Properties predicted by machine learning

Ag3W/a-ZrO2 interface by ML-r2SCAN (remark: a learned potential made the glass; this method failed a lab check) → effective gate work function φm,eff 4.02 eV
crystalline Ga3TaN4 on amorphous Al2O3 by ML-r2SCAN (remark: a learned potential made the glass; this method failed a lab check) → effective gate work function φm,eff 4.26 eV
crystalline beryllium/a-ZrO2 interface, with 7 interfacial O atoms per nm² by ML-r2SCAN (remark: a learned potential made the glass; this method failed a lab check) → effective gate work function φm,eff 3.62 eV
SiTi on amorphous HfO2 by ML-r2SCAN (remark: a learned potential made the glass; this method failed a lab check) → effective gate work function φm,eff 3.72 eV
crystalline Ru3Sc/a-ZrO2 interface by ML-r2SCAN (remark: a learned potential made the glass; this method failed a lab check) → effective gate work function φm,eff 3.99 eV
zirconium/a-Al2O3 interface, with 4.5 interfacial O atoms per nm² by ML-r2SCAN (remark: a learned potential made the glass; this method failed a lab check) → effective gate work function φm,eff 3.64 eV
Tc3Zr/a-Al2O3 interface by ML-r2SCAN (remark: a learned potential made the glass; this method failed a lab check) → effective gate work function φm,eff 3.96 eV
Pt3Sn/a-ZrO2 interface by ML-r2SCAN (remark: a learned potential made the glass; this method failed a lab check) → effective gate work function φm,eff 4.78 eV
CrW/a-SiO2 interface by ML-r2SCAN (remark: a learned potential made the glass; this method failed a lab check) → effective gate work function φm,eff 4.13 eV
Zn3Ba on amorphous HfSiO4 by ML-r2SCAN (remark: a learned potential made the glass; this method failed a lab check) → effective gate work function φm,eff 3.62 eV
Co3Pb/a-Al2O3 interface, with 4.5 interfacial O atoms per nm² by ML-r2SCAN (remark: a learned potential made the glass; this method failed a lab check) → effective gate work function φm,eff 5.00 eV
Be3W/a-ZrO2 interface, with 7 interfacial O atoms per nm² by ML-r2SCAN (remark: a learned potential made the glass; this method failed a lab check) → effective gate work function φm,eff 3.81 eV